Properties predicted by machine learning (not simulated directly).

ML-r²SCAN+rVV10 run on monoclinic Cs₂MgSnTe₄ [C2/c], (2 1 1̄) surface plane, from the bulk band edges finished: ionisation energy = 4.64 eV
ML-HSE06 run on monoclinic C₂H₄LiO₅As [P2₁/c], (0 0 1) surface plane, from the bulk band edges finished: ionisation energy = 8.35 eV
ML-r²SCAN run on monoclinic Pd₃SnO₈ [P2₁/m], (0 0 1) surface plane, from the bulk band edges finished: ionisation energy = 7.70 eV
ML-HSE06 run on BaSi(PO4)2 [R-3m], (11-26) surface, from the bulk band edges finished: ionisation energy = 8.99 eV
ML-r²SCAN run on NaEuAsSe4 [Ama2], (110) surface, from the bulk band edges finished: ionisation energy = 4.76 eV
ML-r²SCAN run on NaNpO2(CO3) [Pmn21], (100) surface, from the bulk band edges finished: ionisation energy = 5.27 eV
ML-r²SCAN+U run on triclinic SrAuF₆ [P1̄], (0 1 1̄) surface plane, from the bulk band edges finished: ionisation energy = 8.46 eV
ML-r²SCAN run on triclinic ScHf(CN₂)₂N [P1], (1̄ 1 1) surface plane, from the bulk band edges finished: ionisation energy = 6.22 eV